Machine-learning estimates, not calculations

Calculations on tetragonal dimolybdenum boride (001) on a tetragonal lanthanum fluorosulfide (001) substrate with estimated r²SCAN+rVV10 (remark: this method failed a lab check: work of separation) yield an ideal work of separation (W_sep) of 2.6 J/m^2.
With estimated r²SCAN+rVV10, we obtain for tetragonal tungsten disilicide (110) on a cubic vanadium dihydride (111) substrate an ideal work of separation (W_sep) of 2.79 J/m^2.
With estimated r²SCAN+rVV10, we obtain for tetragonal CsAgO(100) on a rhombohedral CaSnF6(01-12) substrate an ideal work of separation (W_sep) of 0.76 J/m^2.
With estimated r²SCAN+rVV10, we obtain for trigonal tellurium(10-10) on a trigonal barium antimonate (11-20) substrate an ideal work of separation (W_sep) of 0.39 J/m^2.
Calculations on cubic ceria(111) on a rhombohedral TlErS2(0001) substrate with estimated r²SCAN+rVV10 yield an ideal work of separation (W_sep) of 0.29 J/m^2.
Calculations on tetragonal FeNi(101) on a cubic dysprosium dihydride (111) substrate with estimated r²SCAN+rVV10 yield an ideal work of separation (W_sep) of 2.31 J/m^2.
Calculations on I4/m Ta4N5(100) on Pm-3m TmAu(100) with estimated r²SCAN+rVV10 yield an ideal work of separation (W_sep) of 3.29 J/m^2.
Calculations on strontium(001) on top of SnO2-terminated barium stannate (001) with estimated r²SCAN+rVV10 (remark: this method failed a lab check: a work of adhesion's change between two substrates) yield a separation work of 2.66 J/m^2.
With estimated r²SCAN+rVV10, we obtain for cubic NbIr3(110) on a cubic boron phosphide (110) substrate (remark: this method failed a lab check: work of separation) an ideal work of separation (W_sep) of 3.88 J/m^2.
With estimated r²SCAN+rVV10, we obtain for tungsten(110) [Pm-3n] on a rhombohedral ferric oxide (01-12) substrate (remark: this method failed a lab check: work of separation) an ideal work of separation (W_sep) of 2.77 J/m^2.
With estimated r²SCAN+rVV10, we obtain for hexagonal hafnium(0001) on an orthorhombic AlGaN2(010) [wurtzite (10-10)] substrate (remark: this method failed a lab check: work of separation) an ideal work of separation (W_sep) of 3.21 J/m^2.
Calculations on calcium(001) on top of lanthanum scandate (100) with estimated r²SCAN+rVV10 (remark: this method failed a lab check: a work of adhesion's change between two substrates) yield a separation work of 1.06 J/m^2.
Calculations on orthorhombic silicon disulfide (010) on an orthorhombic bismuth metasilicate (100) substrate with estimated r²SCAN+rVV10 yield an ideal work of separation (W_sep) of 0.32 J/m^2.
Calculations on hexagonal dihafnium sulfide (10-10) on a hexagonal lutetium(0001) substrate with estimated r²SCAN+rVV10 yield an ideal work of separation (W_sep) of 2.95 J/m^2.
With estimated r²SCAN+rVV10, we obtain for cubic rubidium hexachlorotellurate (100) on a cubic sodium fluoride (100) substrate an ideal work of separation (W_sep) of 0.18 J/m^2.
Calculations on I4/mmm Pt2Si(100) on Fd-3m TiW(111) [bcc (111)] with estimated r²SCAN+rVV10 yield an ideal work of separation (W_sep) of 5.03 J/m^2.
Calculations on tetragonal hafnium silicate (100) on a rhombohedral strontium uranate (01-12) substrate with estimated r²SCAN+rVV10 yield an ideal work of separation (W_sep) of 1 J/m^2.
Calculations on cubic copper(100) on an orthorhombic SrNbO3(101) substrate with estimated r²SCAN+rVV10 yield an ideal work of separation (W_sep) of 1.73 J/m^2.
With estimated r²SCAN+rVV10, we obtain for P63/mmc LiO(10-10) on Pnma PbCl2(001) an ideal work of separation (W_sep) of 0.37 J/m^2.
With estimated r²SCAN+rVV10, we obtain for tetragonal Sr2Nb5O9(001) on an orthorhombic LaAsTe(101) substrate (remark: this method failed a lab check: work of separation) an ideal work of separation (W_sep) of 1.17 J/m^2.
Calculations on monoclinic gadolinium niobate (010) on a tetragonal Rb2HgO2(110) substrate with estimated r²SCAN+rVV10 yield an ideal work of separation (W_sep) of 0.64 J/m^2.
With estimated r²SCAN+rVV10, we obtain for tetragonal molybdenum monoboride (001) on a cubic Mo3Ga(100) substrate an ideal work of separation (W_sep) of 4.67 J/m^2.
Calculations on niobium(110) on top of beryllium aluminate (101) with estimated r²SCAN+rVV10 (remark: this method failed a lab check: a work of adhesion's change between two substrates) yield a separation work of 2.08 J/m^2.
Calculations on orthorhombic platinum digermanide (110) on a monoclinic Pt5Se4(001) substrate with estimated r²SCAN+rVV10 yield an ideal work of separation (W_sep) of 1.39 J/m^2.
With estimated r²SCAN+rVV10, we obtain for orthorhombic scandium digermanide (010) on a cubic TbMg(110) substrate an ideal work of separation (W_sep) of 2.27 J/m^2.
With estimated r²SCAN+rVV10, we obtain for Imm2 Cu2SnTe3(010) on P-3m1 HfTe2(0001) an ideal work of separation (W_sep) of 0.25 J/m^2.
With estimated r²SCAN+rVV10, we obtain for strontium(001) on top of potassium bromide (110) (remark: this method failed a lab check: a work of adhesion's change between two substrates) a separation work of 0.29 J/m^2.
With estimated r²SCAN+rVV10, we obtain for silver(001) on top of tantalum carbide (110) (remark: this method has passed no lab check, and failed one on pairs that react) a separation work of 2.5 J/m^2.
Calculations on orthorhombic Ag2BaSnS4(001) on a cubic strontium chloride (110) substrate with estimated r²SCAN+rVV10 yield an ideal work of separation (W_sep) of 0.52 J/m^2.
With estimated r²SCAN+rVV10, we obtain for tetragonal tungsten disilicide (101) on a cubic gadolinium oxide (110) substrate (remark: this method failed a lab check: work of separation) an ideal work of separation (W_sep) of 1.47 J/m^2.
With estimated r²SCAN+rVV10, we obtain for calcium(001) on top of rhenium diboride (10−10) (remark: this method has passed no lab check, and failed one on pairs that react) a separation work of 2.9 J/m^2.
Calculations on tetragonal SrGa4(112) on a cubic holmium arsenide (100) substrate with estimated r²SCAN+rVV10 yield an ideal work of separation (W_sep) of 1.08 J/m^2.